ML-r2SCAN with HSE06 band edges predicts that the point defect B_Ge in Pb3GeO5 (P2_1) (growth conditions most conducive to defect formation) (remark: further charges may be stable) has a formation energy E_f of the defect with charge -1 for a Fermi level at the top of the valence band of 1.98 eV.
ML-r2SCAN+rVV10 with HSE06 band edges predicts that the point defect H_i in Sr2ICl3 (R-3m) (growth conditions most conducive to defect formation) (remark: further charges may be stable) has a formation energy E_f of the defect with charge -1 for a Fermi level at the top of the valence band of 5.28 eV.
ML-r2SCAN+rVV10 with HSE06 band edges predicts that Br on Se's site in ZrTi3H8Se4 (C2/c) (in the growth that favours it most) (remark: further charges may be stable) has a formation energy E_f of the defect with charge -1 for a Fermi level at the top of the valence band of 2.69 eV.
ML-r2SCAN with HSE06 band edges gives the point defect Sn_As in RhAs2 (P2_1/c) (growth conditions most conducive to defect formation) (remark: further charges may be stable) a formation energy E_f of the defect with charge -1 for a Fermi level at the top of the valence band of 0.84 eV.